Compound	Symmetry	Functional	m*_DOS,h [mₑ]
RbYO2	R-3m	ML-r²SCAN+rVV10	6.2